Surrogate-model predictions

{"compound": "3C-SiC", "system": "diffusing Ca interstitials carrying total charge +2", "method": "ML-estimated r2SCAN", "migration barrier [eV]": 2.27}
{"compound": "TiO2", "space_group": "P42/mnm", "system": "interstitially diffusing Fe [+2], rutile", "method": "estimated r2SCAN", "migration barrier [eV]": 1.32}
{"compound": "HfO2", "system": "0 state of the interstitial Mg atom, monoclinic", "method": "ML-HSE06", "migration energy [eV]": 2.16}